Surrogate-model predictions

Formula & Theory & Remark & Interfacial work of separation [J/m2] \\
\hline
Li2Se(110) with a tetragonal BaTiO3(210) overlayer & ML-r2SCAN+rVV10 & - & 0.9 \\
CoGe2(201) with a Nb2GaC(0001) overlayer & ML-r2SCAN+rVV10 & - & 4.39 \\
ε-GaSe(0001) with a MoSe2(0001) overlayer & ML-r2SCAN+rVV10 & - & 0.28 \\
ThO2(111) with an Y2BiO2(101) overlayer & ML-r2SCAN+rVV10 & this method failed a lab check: work of separation & 1.16 \\
Ge2As2Te5(0001) with a ferroelectric orthorhombic HfO2(100) overlayer & ML-r2SCAN+rVV10 & - & 0.43 \\
Pt(111) on antifluorite-structured Na2O(111) & ML-r2SCAN+rVV10 & this method failed a lab check: a work of adhesion's change between two substrates & 0.83 \\
BaCO3(001) with a NaF(100) overlayer & ML-r2SCAN+rVV10 & - & 0.4 \\
K(110) on orthorhombic perovskite-structured LaGaO3(010) & ML-r2SCAN+rVV10 & this method failed a lab check: a work of adhesion's change between two substrates & 1.69 \\
LaOCl(001) with a LiAlSi(100) overlayer & ML-r2SCAN+rVV10 & - & 0.75 \\
Ti2AlC(0001) with a ScGe2(010) overlayer & ML-r2SCAN+rVV10 & - & 4.77 \\
Fm-3m ZrC(100) on Fm-3m SnTe(100) & ML-r2SCAN+rVV10 & this method failed a lab check: work of separation & 0.95 \\
Fm-3m LaMg3(111) on Pm-3m SrTiO3(100) & ML-r2SCAN+rVV10 & this method failed a lab check: work of separation & 2.29 \\
La(001) on rutile-structured OsO2(101) & ML-r2SCAN+rVV10 & this method has passed no lab check, and failed one on pairs that react & 4.02 \\
SnO(001) with a La2Si2O7(011) overlayer & ML-r2SCAN+rVV10 & - & 0.32 \\
WC(11-20) with a PaIr3(100) overlayer & ML-r2SCAN+rVV10 & - & 4.75 \\
ZrMo2O8(001) with a Ni2Ge(101) overlayer & ML-r2SCAN+rVV10 & this method failed a lab check: work of separation & 0.73 \\